| compound | space group | system | functional | remark | result |
|---|---|---|---|---|---|
| triclinic CoH<sub>25</sub>C<sub>18</sub>S<sub>6</sub>NO<sub>4</sub> | P-1 | - | ML-r²SCAN+rVV10 | - | formation energy per atom -0.2 eV/atom |
| NiSb(0001) deposited on Ba<sub>2</sub>OTe(001) | - | - | ML-r²SCAN+rVV10 with HSE06 band edges | this method failed a lab check | n-SBH 0.5 eV |
| film of BeTa on Al<sub>2</sub>O<sub>3</sub> | - | - | ML-r²SCAN | a learned potential made the glass | rigid work of separation 2.8 J/m^2 |
| glassy PSeS (atomic ratio P:Se:S = 50:26:24) | - | - | ML-r²SCAN with HSE06's shift | a learned potential made the glass; this method failed a lab check | estimated optical band gap (Tauc) 2.0 eV |
| monoclinic rubidium neptunium plutonium sulfide (Rb<sub>3</sub>NpPu<sub>2</sub>S<sub>6</sub>) | C2/m | - | ML-HSE06+D3 | - | estimated bandgap 1.7 eV |
| trigonal yttrium rhodium molybdenum oxide (YRhMoO<sub>6</sub>) | P-31c | migration of the Mo interstitial, ion charge: 2, path: the easiest | ML-HSE06 on a learned potential's paths | - | diffusion energy barrier 1.6 eV |
| rhombohedral Ca<sub>3</sub>Nb<sub>6</sub>AlSn<sub>4</sub>Au<sub>9</sub> | R3m | - | ML-r²SCAN, quasi-harmonic to first order | - | r²SCAN orientation-averaged coefficient of linear thermal expansion at 300 K 9 ppm/°C |
| SiO<sub>1.45</sub>N<sub>0.36</sub> on a Si<sub>3</sub>Ge substrate | - | - | ML-r²SCAN with hybrid band edges | a learned potential made the glass; this method failed a lab check | conduction band offset (Si<sub>1</sub>O<sub>1.45</sub>N<sub>0.36</sub> relative to Si<sub>3</sub>Ge) 3.0 eV |
| Sr2Mg3Fe4Sn12Ir9 | Cmmm | - | ML-r²SCAN | - | shear modulus of elasticity 53 GPa |
| hexagonal Hf-Au-Zn compound HfAu<sub>2</sub>Zn<sub>3</sub> | P6/mmm | - | ML-r²SCAN | - | incompressibility 140 GPa |
| orthorhombic Yb<sub>2</sub>S<sub>3</sub> (ytterbium(III) sulfide) | Pnma | - | ML-rev-vdW-DF2 | - | estimated bandgap 0.0 eV |
| amorphous Hf53Ti39Si8 oxide | - | - | ML-r²SCAN+rVV10 | a learned potential made the glass | mass density (ρ) 6.8 g/cm3 |
| trigonal Y<sub>3</sub>AlSnPd<sub>6</sub>Au<sub>7</sub> | P-3 | - | ML-r²SCAN | - | estimated bandgap 0.0 eV |
| a-SiO<sub>2</sub>/a-HfO<sub>2</sub> interface with Sr–Al oxide interlayer (cation ratio 75:25) | - | - | ML-r²SCAN | a learned potential made the glass; this method failed a lab check; the HfO2 is largely crystalline | V<sub>th</sub> shift -0.89 V |
| tetragonal YbY<sub>3</sub>Al<sub>9</sub>In<sub>3</sub>Cu<sub>4</sub> | P-42m | - | ML-r²SCAN | - | incompressibility 85 GPa |
| BSb | F-43m | (110) surface | ML-GGA-PBEsol | - | ionization potential (IP) 4.8 eV |
| orthorhombic iron antimonide (FeSb<sub>4</sub>) | C222<sub>1</sub> | Zn substituting for Sb (Zn<sub>Sb</sub>) | ML-r²SCAN+rVV10 with HSE06 band edges | further charges may be stable | transition level ε(0/+) measured from the VBM 0.3 eV |
| orthorhombic erbium hafnium sulfide (Er<sub>2</sub>HfS<sub>5</sub>) | Pnma | F substituting for S (F<sub>S</sub>) | ML-HSE | further charges may be stable; 4f levels left out | transition level ε(0/+) measured from the VBM 2.1 eV |
| hexagonal Y<sub>3</sub>Ge<sub>3</sub>Si<sub>2</sub> | P-62m | - | ML-r²SCAN | - | ρ(300 K) 43 μΩ cm |
| V in Al at 800 K | - | - | ML-r²SCAN | - | intergranular segregation free energy -0.2 eV |
| orthorhombic BaCu<sub>2</sub>SnS<sub>4</sub> (CBTS) | C222<sub>1</sub> | - | ML-HSE | - | optical dielectric constant 6.0 |
| monoclinic Ba-Cd-In compound Ba<sub>2</sub>Cd<sub>3</sub>In | Cm | (100) surface | ML-r²SCAN+rVV10 | - | work function φ 2.6 eV |
| copper containing dissolved sulfur at 650 kelvin | - | - | ML-r²SCAN | - | intergranular segregation free energy -1.0 eV |
| film of TiAl(101) on CdF<sub>2</sub>(110) | - | - | ML-r²SCAN+rVV10 with HSE06 band edges | - | n-SBH -0.1 eV |